In place of calculations or measurements, all entries below give a machine-learned model's estimate of what the named method would yield. Some random noise has been added.

Using ML-r²SCAN, we find that the minimum segregation energy (interface minus semiconductor interior, at the most favourable site) for interstitial manganese placed at the MoNi4-on-germanium(001) interface (remark: an idealized interface) is about -2.7 eV.
Turning to an extra oxygen atom between lattice sites where trivanadium silicide (A15) meets silicon(110) (remark: an idealized interface), the ML-r²SCAN segregation energy (best interface site versus semiconductor bulk, negative values favour pile-up) amounts to 0.0 eV.
With exchange and correlation described by ML-r²SCAN, the dopant segregation energy for carbon at an interstitial site placed at the tungsten digermanide (MoSi2 type)-on-silicon(001) interface (remark: an idealized interface) is -2.5 eV.
For the interface segregation energy of substitutional silicon placed at the tungsten-on-germanium(110) interface (remark: an idealized interface), ML-r²SCAN yields about 0.15 eV.
For indium on a host lattice site at the silicon(001) face beneath a layer of titanium monoantimonide (remark: an idealized interface), the ML-r²SCAN minimum segregation energy (interface minus semiconductor interior, at the most favourable site) is -1.4 eV.
The predicted dopant segregation energy for the NbCr2/silicon(111) interface with an extra gold atom between lattice sites (remark: an idealized interface), using ML-r²SCAN, is about -2.59 eV.
At the ML-r²SCAN level, the interface segregation energy for an extra platinum atom between lattice sites at the plane of contact between CaGe and silicon(001) (remark: an idealized interface) is -2.1 eV.
For the segregation energy for a single lithium interstitial at the interface between Hf3Si2 (U3Si2 type) and silicon(001) (remark: an idealized interface), the ML-r²SCAN value is -0.4 eV.
For the dopant segregation energy for gold at an interstitial site at the a-Sn0.6Zn0.4O1.6/silicon(001) interface (remark: an idealized interface; a learned potential made the glass), the ML-r²SCAN value is about -1.9 eV.
System: boron on a host lattice site at the interface that silicon(110) forms with WNi4 (remark: an idealized interface); functional: ML-r²SCAN; bulk-to-interface segregation energy: -1.2 eV.
What does ML-r²SCAN give for the solute segregation energy (energy with the dopant at its preferred interface site less that with it in the semiconductor) of a single beryllium atom replacing Si located at the silicon(111)/Ag3Sb boundary (remark: an idealized interface)? about -1.5 eV.
[ML-r²SCAN] The segregation energy per dopant atom for Nb2AlC on germanium(110) with the Ga_Ge substitutional defect at the interface (remark: an idealized interface) is -0.5 eV.
